The following values are all machine-learning estimates of the named functional's results, rather than calculations or measurements. Some random noise has been added.

For an interstitial niobium atom at an interface site in the TaSi2 (CrSi2 type)/Ge(111) stack (remark: an idealized interface), surrogate r2SCAN meta-GGA gives the interface segregation energy as -3.01 eV.
According to surrogate r2SCAN meta-GGA, the segregation energy (energy change on moving the dopant from inside the semiconductor to its most stable interface site) for bismuth on the Si sublattice at the boundary between Si(111) and a film of Nb3Ge (remark: an idealized interface) equals about -0.8 eV.
For a system consisting of beryllium at a site normally held by Si in the interfacial region of Ni2Si/SiGe(100) (remark: an idealized interface), the surrogate r2SCAN meta-GGA interface segregation energy (referenced to the dopant inside the semiconductor, negative if the best interface site attracts it) is about -0.6 eV.
The surrogate r2SCAN meta-GGA number for the segregation energy (negative when the best interface site is more stable than a site inside the semiconductor) of arsenic at a site normally held by Si placed at the ReSi-on-SiGe(100) interface (remark: an idealized interface) is -1.32 eV.
Here the dopant segregation energy for substitutional gallium on the Ge site at the HfSn/Ge(100) interface (remark: an idealized interface) is given by surrogate r2SCAN meta-GGA as -0.4 eV.
Our surrogate r2SCAN meta-GGA estimate of the segregation energy (final minus initial energy as the dopant leaves the semiconductor interior for the best interface site) for selenium on a host lattice site at the interface of V3Pd (relaxed from COD 1523039) on Si(110) (remark: an idealized interface) is -2.3 eV.
In this work, the best-site segregation energy for substitutional antimony located at the Si(100)/Mg boundary (remark: an idealized interface) at the surrogate r2SCAN meta-GGA level is -1.4 eV.
Checked the surrogate r2SCAN meta-GGA dopant segregation energy for substitutional nitrogen on the Ge site where EuSi2 meets Ge(110) (remark: an idealized interface) and got about -4.12 eV.
